Predictions of a model fitted to DFT for materials that may not exist (not calculations).

Calculations on a (012) slab of HfZnCaO4 (F222) with ML-DFT (r2SCAN) yield an isotropic part of the surface stress tensor (positive for tension) of 0.12 N/m.
With ML-DFT (r2SCAN), we obtain for the (10-11) surface of Zr6OSe (R-3) an isotropic part of the surface stress tensor (positive for tension) of 1.72 N/m.
Calculations on a (110) slab of LuAG (Al5Lu3O12) with ML-DFT (r2SCAN) yield an isotropic part of the surface stress tensor (positive for tension) of -0.72 N/m.
Calculations on a (110) slab of CoTaZr (I4/mmm) with ML-DFT (r2SCAN) yield an isotropic part of the surface stress tensor (positive for tension) of 2.38 N/m.
With ML-DFT (r2SCAN), we obtain for a (010) slab of PtLa6Se5 (C2/m) an isotropic part of the surface stress tensor (positive for tension) of 0.48 N/m.
Calculations on a (21-30) slab of BaC18 (P-62m) with ML-r²SCAN+rVV10 yield an isotropic part of the surface stress tensor (positive for tension) of 0.80 N/m.
With ML-DFT (r2SCAN), we obtain for the (111) surface of V4RuAu2 (Cmcm) an isotropic part of the surface stress tensor (positive for tension) of 1.31 N/m.
With ML-DFT (r2SCAN), we obtain for the (101) surface of TbPt2V (Pnma) an isotropic part of the surface stress tensor (positive for tension) of 1.29 N/m.